Surrogate-model predictions

{"formula": "hexagonal TaS2(0001)/Cu3Au-type NbIr3(100)", "xc": "surrogate r²SCAN+rVV10", "interface separation energy [J/m²]": 2.87}
{"formula": "Pmmn TaNi3(100) on Cmce Ga(100)", "xc": "surrogate r²SCAN+rVV10", "interface separation energy [J/m²]": 3.32}
{"formula": "tetragonal Pt2Si(101)/orthorhombic LaRh(001)", "xc": "surrogate r²SCAN+rVV10", "interface separation energy [J/m²]": 2.79}
{"formula": "cubic ZrC(100)/trigonal Rb2PtC2(10-10)", "xc": "surrogate r²SCAN+rVV10", "remark": "this method failed a lab check: work of separation", "interface separation energy [J/m²]": 0.33}
{"formula": "cubic Ir(100)/hexagonal K3Sb(0001)", "xc": "surrogate r²SCAN+rVV10", "remark": "this method failed a lab check: work of separation", "interface separation energy [J/m²]": 1.68}
{"formula": "cubic TiC(100)/tetragonal InGaP2(001) [zincblende (100)]", "xc": "surrogate r²SCAN+rVV10", "remark": "this method failed a lab check: work of separation", "interface separation energy [J/m²]": 1.23}
{"formula": "rhombohedral MgB9N(01-15)/loellingite FeAs2(010)", "xc": "surrogate r²SCAN+rVV10", "interface separation energy [J/m²]": 2.16}
{"formula": "Cmce Ba2PdF6(100) on P42/mnm FeGa3(001)", "xc": "surrogate r²SCAN+rVV10", "interface separation energy [J/m²]": 0.94}
{"formula": "CrB-type NiB(010)/cubic NbN(100)", "xc": "surrogate r²SCAN+rVV10", "interface separation energy [J/m²]": 2.06}
{"formula": "P-6m2 NbN(10-11) on Pm-3m Cu3Au(100)", "xc": "surrogate r²SCAN+rVV10", "interface separation energy [J/m²]": 3.34}
{"formula": "cubic TmAu(111)/cubic PbSe(111)", "xc": "surrogate r²SCAN+rVV10", "remark": "this method failed a lab check: work of separation", "interface separation energy [J/m²]": 1.94}
{"formula": "cubic ScAl3(111)/cubic TaIr3(111)", "xc": "surrogate r²SCAN+rVV10", "interface separation energy [J/m²]": 4.96}
{"formula": "cubic Ir(100)/rhombohedral GeTe(11-20)", "xc": "surrogate r²SCAN+rVV10", "remark": "this method failed a lab check: work of separation", "interface separation energy [J/m²]": 3.14}
{"formula": "cubic KBr(100)/cubic BaZrO3(100)", "xc": "surrogate r²SCAN+rVV10", "interface separation energy [J/m²]": 0.44}
{"formula": "α-W(100)/cubic BeS(100)", "xc": "surrogate r²SCAN+rVV10", "remark": "this method failed a lab check: work of separation", "interface separation energy [J/m²]": 2.77}
{"formula": "P63/mmc Tb(0001) on P6/mmm LaCu2(0001)", "xc": "surrogate r²SCAN+rVV10", "interface separation energy [J/m²]": 2.87}